Estimated by a model fitted to DFT

Compound & Symmetry & Case & Method & Remark & Result \\
\hline
MgO & - & defect pair of a Sb dopant on a Mg site and a missing O atom & ML-HSE06 & shallow levels aren't counted & ε(0/+1) − E_v 5.11 eV \\
InP & - & migration of the He interstitial, +2 charge state & estimated r2SCAN & - & migration barrier 1.07 eV \\
HfO2 & Pca21 & Ni on Hf's site next to interstitial Na & ML-HSE06 & shallow levels aren't counted & E_c − ε(0/+1) 4.72 eV \\
InGaZnO4 & P2/m & defect pair of a Mg dopant on a Ga site and a Si dopant on an In site, ordered alloy & estimated HSE06 & shallow levels aren't counted & ε(0/+1) − E_v 0.3 eV \\
4H-SiC & - & defect pair of a Ge dopant on a C site and a missing Si atom & estimated HSE06 & shallow levels aren't counted & ε(−1/0) − E_v 1.51 eV \\
GaN & - & migration of the Ta interstitial, +1 charge state & surrogate r2SCAN & - & migration barrier 1.33 eV \\
α-Al2O3 & R-3c & Fe on Al's site next to Si on Al's site & surrogate HSE06 & shallow levels aren't counted & ε(0/+1) − E_v 3.72 eV \\
bixbyite In2O3 & Ia-3 & defect pair of a C dopant on an In site and a C dopant on an O site & estimated HSE06 & shallow levels aren't counted & E_c − ε(+3/+4) 0.72 eV \\
Sc2O3 & Ia-3 & Li migration by the vacancy mechanism, bixbyite, on Sc's site, paired with a vacancy of Sc, charge -5 & surrogate r2SCAN & - & migration barrier 1.85 eV \\
wurtzite AlN & P63mc & Fe on Al's site next to O on N's site & surrogate HSE06 & shallow levels aren't counted & ε(−2/0) − E_v 5.42 eV \\
monoclinic Ga2O3 & - & defect pair of a Ga antisite on the O site and a missing Ga atom & estimated HSE06 & shallow levels aren't counted & ε(0/+1) − E_v 2.92 eV \\
Ge & - & defect pair of S at a substitutional site and a Li interstitial defect & surrogate HSE06 & - & pair binding energy (positive means attraction) for neutral pair from neutral constituents 0.61 eV \\